At the ML-DFT-r2SCAN level, trigonal Al2Hf3N5 (P3m1) shows an estimated band-gap energy of 0.00 eV.
At the ML-r2SCAN+rVV10 level, tetragonal Ba5As2O2 (I-42d) shows an estimated band-gap energy of 1.25 eV.
At the ML-DFT-r2SCAN level, monoclinic Li3Mn2Pd4W3O20 (P2/c) shows an estimated band-gap energy of 0.32 eV.
According to ML-r2SCAN+rVV10, tetragonal ZnTeO4 (I41md) has an estimated band-gap energy of 0.50 eV.
According to ML-DFT-r2SCAN, LaCr3CoGe2 (P3m1) has an estimated band-gap energy of 0.00 eV.
At the ML-r2SCAN+U+rVV10 level, orthorhombic PtTiSeF6 (C2221) shows an estimated band-gap energy of 1.51 eV.
According to ML-DFT-r2SCAN, trigonal Mg5Ta4O15 (P3) has an estimated band-gap energy of 4.26 eV.
At the ML-DFT-r2SCAN level, trigonal BaSrCa2Si2 (P3m1) shows an estimated band-gap energy of 0.40 eV.
At the ML-DFT-r2SCAN level, monoclinic Sr4Ca3Cu7O14 (C2/c) shows an estimated band-gap energy of 0.41 eV.
At the ML-r2SCAN+rVV10 level, orthorhombic Ag5SbSe4 (Immm) shows an estimated band-gap energy of 0.00 eV.
At the ML-DFT-r2SCAN level, Y3Rh9Sn3Ge2 (P-62m) shows an estimated band-gap energy of 0.00 eV.
At the ML-DFT-r2SCAN level, orthorhombic Hf12V4Cu4Ir9Pt3 (Pmm2) shows an estimated band-gap energy of 0.00 eV.